Crystal	Symmetry	Functional	Remark	Result
orthorhombic MnLiBS4	Imma, No. 74	ML-r2SCAN meta-GGA	-	estimated hydrostatic deformation potential of the gap (dE_g/dlnV) -0.6 eV
Zr3Sn7Se23	Pcca	ML-r2SCAN+rVV10 shifted to the HSE06 gap	-	photon energy hν at the 1 per micron onset of direct absorption 1.3 eV
orthorhombic Ba2YInSe5	Cmc2_1, No. 36	ML-r2SCAN+rVV10 and r2SCAN	-	maximum thin-film energy harvesting figure of merit 0.6 GPa
tetragonal SrCa2SiO	P4/mmm, No. 123	ML-r2SCAN meta-GGA	-	Im ε_inter at ħω = 0.75 eV 7
CaBe2ZnTe4	I-4	ML-r2SCAN+rVV10	-	cohesion energy 3.3 eV/atom
monoclinic Sc(SeO4)Cl	C2/c, No. 15	ML-r2SCAN+U	-	mdh* 6 m0
tetragonal Ca4Au5V	P4/mmm, No. 123	ML-r2SCAN meta-GGA	-	worst-axis ρ0λ 32 ×10⁻¹⁶ Ω m²
Ce2Gd3Ru2Se12	P21/c	ML-r2SCAN meta-GGA	-	widest phononic band gap 3 cm⁻¹
Y2O3-Al2O3-CaO glass (molar ratio 70.9:23.3:5.8)	-	ML-r2SCAN+rVV10	a learned potential made the glass	average cation coordination number 5.8
hexagonal Nb4AlC3 (0001) grown on H-phase Ti2AlN (0001)	-	ML-r2SCAN+rVV10	-	contact potential difference Φ(Nb4AlC3) − Φ(Ti2AlN) -0.3 eV
rhombohedral In2GaFeO6	R3, No. 146	ML-r2SCAN+U	-	gap to the next-higher conduction band in the same spin channel 0.1 eV
monoclinic Mg8In2GeAsPt4	Cm, No. 8	ML-r2SCAN meta-GGA	-	luminous transmittance T_lum for a 10 nm thin film 27 %
hexagonal HfSi3	P6_3/mmc, No. 194	ML-r2SCAN meta-GGA	-	Im ε_inter at ħω = 0.5 eV 52
trigonal SrYIr2N2	P-3m1, No. 164	ML-r2SCAN meta-GGA	-	Im ε_inter at ħω = 0.5 eV 29
Ca4FeGa3O10	P21/c	ML-r2SCAN+U	-	TD derived from the average phonon frequency 638 K
monoclinic Bi2Mo3O12	C2/c, No. 15	ML-r2SCAN meta-GGA	-	volumetric mass density 6.1 g/cm^3